Machine-learning estimates, not calculations

crystal & symmetry & case & theory & remark & result \\
\hline
zinc-blende Si$_{0.5}$Ge$_{0.5}$ & - & $\mathrm{Pt_{Ge}}$-$\mathrm{Zr_{Ge}}$ pair, atomically ordered alloy & estimated HSE06 & - & E$_{b}$ for Fermi level at the valence band maximum (energy cost of separating the pair) 0.23 eV \\
Si & Fd-3m & Fe migration by the vacancy mechanism, diamond-cubic, on Si's site, paired with a vacancy of Si, charge +1 & surrogate r²SCAN & - & migration barrier 1.24 eV \\
zinc-blende ZnS & F$\bar{4}$3m & $\mathrm{V_{S}}$-$\mathrm{Zn_{i}}$ pair & ML-predicted HSE06 & shallow levels aren't counted & ε(4+/2+) − E$_{v}$ 0.2 eV \\
hafnium silicate & I4$_{1}$/amd & $\mathrm{Ta_{Si}}$-$\mathrm{Y_{Hf}}$ pair & ML-HSE06 & shallow levels aren't counted & ε(+/0) − E$_{v}$ 0.06 eV \\
bixbyite indium oxide & - & $\mathrm{Be_{In}}$-$\mathrm{Ca_{In}}$ pair & ML-estimated HSE06 & - & E$_{b}$ for ($\mathrm{Be_{In}}$–$\mathrm{Ca_{In}}$)$^{2-}$ formed from $\mathrm{Be_{In}}^{-}$ + $\mathrm{Ca_{In}}^{-}$ (energy cost of separating the pair) -0.19 eV \\
SiC & F-43m & As migration by the interstitial mechanism, 3C, charge -1 & ML-r²SCAN & - & migration barrier 1.74 eV \\
CuAu-I ordered In$_{0.5}$Ga$_{0.5}$As & P$\bar{4}$m2 & $\mathrm{Be_{Ga}}$-$\mathrm{Mo_{In}}$ pair, atomically ordered alloy & surrogate HSE06 & - & E$_{b}$ for ($\mathrm{Be_{Ga}}$–$\mathrm{Mo_{In}}$)$^{0}$ formed from $\mathrm{Be_{Ga}}^{-}$ + $\mathrm{Mo_{In}}^{+}$ (energy cost of separating the pair) 0.23 eV \\
wurtzite AlN & P63mc & interstitial C next to interstitial H & ML-predicted HSE06 & shallow levels aren't counted & E$_{c}$ − ε(-/3-) 0.57 eV \\
monoclinic zirconia & - & $\mathrm{Y_{Zr}}$-$\mathrm{Mn_{i}}$ pair & ML-predicted HSE06 & - & E$_{b}$ for Fermi level at the host's own trapped hole's level (energy cost of separating the pair) 0.61 eV \\
monoclinic hafnium oxide & P2$_{1}$/c & As hopping between interstitial positions, charge state +1 & ML-HSE06 & - & migration barrier 2.81 eV \\
ordered Hf$_{0.5}$Zr$_{0.5}$O$_{2}$ & Pc & $\mathrm{Cd_{Hf}}$-$\mathrm{F_{O}}$ pair, atomically ordered alloy & ML-predicted HSE06 & shallow levels aren't counted & ε(-/3-) − E$_{v}$ 5.25 eV \\
tetragonal SrTiO3 & I4/mcm & Li on Sr's site next to Sr on O's site & ML-HSE06 & - & E$_{b}$ for neutral pair from neutral constituents (energy cost of separating the pair) 3.61 eV \\
cubic ceria & - & $\mathrm{P_{O}}$-$\mathrm{Cr_{i}}$ pair & surrogate HSE06 & - & E$_{b}$ for ($\mathrm{P_{O}}$–$\mathrm{Cr_{i}}$)$^{5+}$ formed from $\mathrm{P_{O}}^{3+}$ + $\mathrm{Cr_{i}}^{2+}$ (energy cost of separating the pair) 0.16 eV \\
rutile tin dioxide & P4$_{2}$/mnm & Sr hopping between interstitial positions, charge state +2 & ML-estimated r²SCAN & - & migration barrier 0.66 eV \\
α-quartz germanium dioxide & P3$_{1}$21 & $\mathrm{In_{Ge}}$-$\mathrm{Li_{i}}$ pair & ML-predicted HSE06 & - & E$_{b}$ for ($\mathrm{In_{Ge}}$–$\mathrm{Li_{i}}$)$^{2-}$ formed from $\mathrm{In_{Ge}}^{-}$ + $\mathrm{Li_{i}}^{-}$ (energy cost of separating the pair) 0.23 eV \\
c-boron nitride & - & $\mathrm{P_{B}}$-$\mathrm{Si_{N}}$ pair & ML-estimated HSE06 & shallow levels aren't counted & ε(2+/+) − E$_{v}$ 0.49 eV \\
carbon & Fd$\bar{3}$m & $\mathrm{Be_{i}}$-$\mathrm{Ni_{i}}$ pair & ML-predicted HSE06 & shallow levels aren't counted & ε(+/0) − E$_{v}$ 2.79 eV \\
wurtzite gallium nitride & - & $\mathrm{Zr_{Ga}}$-$\mathrm{N_{i}}$ pair & estimated HSE06 & - & E$_{b}$ for Fermi level in the middle of the gap (energy cost of separating the pair) 0.22 eV \\
rhombohedral LaAlO3 & R-3c & In on La's site next to interstitial F & ML-predicted HSE06 & shallow levels aren't counted & ε(+/0) − E$_{v}$ 0.84 eV \\
rhombohedral lithium tantalate & R3c & Mn hopping between interstitial positions, charge state 0 & ML-estimated HSE06 & - & migration barrier 0.98 eV \\
quartz (silica) & P3$_{2}$21 & $\mathrm{Na_{Si}}$-$\mathrm{P_{O}}$ pair & ML-HSE06 & - & E$_{b}$ for Fermi level at the valence band maximum (energy cost of separating the pair) 8.16 eV \\
θ-Al2O3 & C2/m & Mg on Al's site next to Nb on Al's site & ML-predicted HSE06 & - & E$_{b}$ for ($\mathrm{Mg_{Al}}$–$\mathrm{Nb_{Al}}$)$^{0}$ formed from $\mathrm{Mg_{Al}}^{-}$ + $\mathrm{Nb_{Al}}^{+}$ (energy cost of separating the pair) 0.63 eV \\
C-type yttrium oxide & - & $\mathrm{K_{Y}}$-$\mathrm{Y_{O}}$ pair & estimated HSE06 & - & E$_{b}$ for ($\mathrm{K_{Y}}$–$\mathrm{Y_{O}}$)$^{+}$ formed from $\mathrm{K_{Y}}^{2-}$ + $\mathrm{Y_{O}}^{3+}$ (energy cost of separating the pair) 2.65 eV \\
zinc-blende cadmium telluride & - & $\mathrm{Al_{Cd}}$-$\mathrm{In_{Cd}}$ pair & ML-predicted HSE06 & - & E$_{b}$ for neutral pair from neutral constituents (energy cost of separating the pair) -0.21 eV \\